ML estimates for possibly hypothetical materials:

crystal, space group, system, functional, remark, result
orthorhombic Mg6Fe5Si3Pt2, Fmm2, -, ML-GGA-PBEsol, -, bulk modulus K 114 GPa
monoclinic Re2O5F4, P21/c, -, ML-r2SCAN+rVV10, -, me* 11.0 m_e
junction between KTa0.25Nb0.75O3 and Ca0.5Pb0.5Zr0.5Sn0.5O3 on a (001) GdScO3 substrate, -, -, an ML model of a dielectric-dependent hybrid + spin-orbit coupling, this method failed a lab check, valence band discontinuity ΔEv (positive if higher in KTa0.25Nb0.75O3) -0.93 eV
PtBi on AlAs(001), -, -, ML-r²SCAN, -, interface energy E_int 0.53 J/m^2
Ca3Al2P4, C2/c, C on P's site, ML-r2SCAN with HSE06 band edges, further charges may be stable, (0/−) CTL above the VBM 0.19 eV
As42K4P8S46 glass, -, -, ML-r2SCAN+rVV10, a learned potential made the glass, energy of formation -0.09 eV per atom
amorphous Zn37Ge34Al15In14 oxide, -, -, ML-r2SCAN+rVV10, a learned potential made the glass, mass per unit volume 4.98 g/cm3
Ca3AsBrCl2, P-31m, O on Br's site, ML-r2SCAN+rVV10 with HSE06 band edges, further charges may be stable, (0/−) CTL above the VBM 0.47 eV
Re (10-11) (P63/mmc) contact to InGaP2 (112) (P-4m2) [zincblende (110)], -, -, ML-r2SCAN+rVV10 with HSE06 band edges, this method failed a lab check, n-type barrier height 0.64 eV
amorphous Si14Te86, -, -, ML-r2SCAN+D3, a learned potential made the glass, predicted Eg (without band tails) 1.00 eV
film of RbPrSe2 (10-14) (R-3m) on LaVO4 (001) (P21/c), -, -, ML-r2SCAN+rVV10 with HSE06 band edges, 4f levels left out, valence band discontinuity ΔEv (positive if higher in RbPrSe2) 3.19 eV
Si0.84La0.16O1.92 glass, -, -, ML-r²SCAN, a learned potential made the glass, ΔEf -3.04 eV per atom
LaGdBi2O6, P1, -, ML-r²SCAN, -, me* 0.77 m_e
trigonal ordered Ge0.5Si0.5As, P3m1, N incorporated on the Si sublattice (N_Si), ML-DD-RSH-CAM, further charges may be stable, (0/−) CTL above the VBM 0.32 eV
W2Mo3O15, P21, (001) surface, ML-r2SCAN+U+rVV10, -, ionization potential 8.49 eV
Pt7Cu/InGaP2 (001) interface, -, -, ML-r²SCAN, -, interface energy E_int -0.58 J/m^2